Machine-learning estimates, not calculations

Q: What does ML-r2SCAN+rVV10 give for HfO2(001) (Pbca) grown on BeS(100)?
A: The W_sep is 1.6 J/m².

Task: estimate the ML-r2SCAN+rVV10 result for MgBr2(0001) grown on LaVO4(010).
Answer: W_sep 0.2 J/m²

Q: What does ML-r2SCAN+rVV10 give for Re(10-10) grown on TmMg(100)?
A: The W_sep is 3.6 J/m².

Task: estimate the ML-r2SCAN+rVV10 result for TaN(11-20) (P-6m2) grown on Sn(100).
Answer: W_sep 2.5 J/m²

Q: What does ML-r2SCAN+rVV10 give for FePt(101) grown on NbAu2(10-10)?
A: The W_sep is 5.1 J/m².

Q: What does ML-r2SCAN+rVV10 give for P21/m Ir4Si5(001) on Pm-3m YMg(110)?
A: The W_sep is 3 J/m².

Task: estimate the ML-r2SCAN+rVV10 result for K(110) on a NaCl(110) substrate (remark: this method failed a lab check: a work of adhesion's change between two substrates).
Answer: W_sep 0.4 J/m²

Q: What does ML-r2SCAN+rVV10 give for TaN(11-20) (P-6m2) grown on rhombohedral Ga2O3(0001) (remark: this method failed a lab check: work of separation)?
A: The W_sep is 2.6 J/m².

Q: What does ML-r2SCAN+rVV10 give for MgPd(110) grown on Pd2Ge(11-21)?
A: The W_sep is 2.5 J/m².

Q: What does ML-r2SCAN+rVV10 give for F-43m ZnS(100) on R-3m NaLuS2(10-14)?
A: The W_sep is 1 J/m².

Q: What does ML-r2SCAN+rVV10 give for I4/mmm TiH2(101) on P63mc BeO(0001)B (remark: this method failed a lab check: work of separation)?
A: The W_sep is 0.8 J/m².

Task: estimate the ML-r2SCAN+rVV10 result for Ce(001) on TiO2(110) (brookite structure) (remark: this method failed a lab check: a work of adhesion's change between two substrates).
Answer: W_sep 2.5 J/m²

Q: What does ML-r2SCAN+rVV10 give for CuSe2(101) grown on TiIr3(100)?
A: The W_sep is 3.5 J/m².

Task: estimate the ML-r2SCAN+rVV10 result for Cs(110) grown on ZnTe(110) (remark: this method failed a lab check: work of separation).
Answer: W_sep 0.5 J/m²

Q: What does ML-r2SCAN+rVV10 give for I4122 CdAs2(100) on Fm-3m ZrO2(111)?
A: The W_sep is 0.6 J/m².

Task: estimate the ML-r2SCAN+rVV10 result for Yb(100) grown on AlAs(100) (remark: this method failed a lab check: work of separation).
Answer: W_sep 1.8 J/m²

Q: What does ML-r2SCAN+rVV10 give for Ni(111) on a CaCO3(10−14) substrate (remark: this method failed a lab check: a work of adhesion's change between two substrates)?
A: The W_sep is 0.9 J/m².

Q: What does ML-r2SCAN+rVV10 give for ZrGeTe4(010) grown on MgGeP2(100)?
A: The W_sep is 0.4 J/m².

Task: estimate the ML-r2SCAN+rVV10 result for Nb5Ge3(101) grown on Mo2N(101).
Answer: W_sep 4.6 J/m²

Q: What does ML-r2SCAN+rVV10 give for V(100) grown on NiSi3P4(100) (remark: this method failed a lab check: work of separation)?
A: The W_sep is 4 J/m².

Task: estimate the ML-r2SCAN+rVV10 result for CuAl2(110) grown on SrF2(111) (remark: this method failed a lab check: work of separation).
Answer: W_sep 0.6 J/m²

Q: What does ML-r2SCAN+rVV10 give for Ag(110) grown on Nb2Se3(10-1)?
A: The W_sep is 1 J/m².

Task: estimate the ML-r2SCAN+rVV10 result for Pt(001) on a rutile-structured TiO2(110) substrate (remark: this method failed a lab check: a work of adhesion's change between two substrates).
Answer: W_sep 1.1 J/m²

Q: What does ML-r2SCAN+rVV10 give for In(001) grown on TiSi2(111) (Fddd)?
A: The W_sep is 1.3 J/m².

Q: What does ML-r2SCAN+rVV10 give for Sr(10-10) grown on Ni3Si(100)?
A: The W_sep is 2.5 J/m².

Task: estimate the ML-r2SCAN+rVV10 result for TbAs(100) grown on Hf(10-11).
Answer: W_sep 2.5 J/m²

Q: What does ML-r2SCAN+rVV10 give for NiSi(011) grown on HoTl(100)?
A: The W_sep is 3.5 J/m².

Q: What does ML-r2SCAN+rVV10 give for Ti3InN(100) grown on SrTiN2(001) (remark: this method failed a lab check: work of separation)?
A: The W_sep is 1.5 J/m².

Q: What does ML-r2SCAN+rVV10 give for TiB2(0001) grown on BeO(0001)A (remark: this method failed a lab check: work of separation)?
A: The W_sep is 3.4 J/m².

Task: estimate the ML-r2SCAN+rVV10 result for I4/mmm WSi2(110) on R-3m Pt2Te3(0001).
Answer: W_sep 1.2 J/m²

Task: estimate the ML-r2SCAN+rVV10 result for I4/mmm HfH2(112) on Pnma SrHfO3(001) (remark: this method failed a lab check: work of separation).
Answer: W_sep 2.1 J/m²

Task: estimate the ML-r2SCAN+rVV10 result for P63/mmc Cd(0001) on C2 BaTi2O5(001) (remark: this method failed a lab check: work of separation).
Answer: W_sep 0.4 J/m²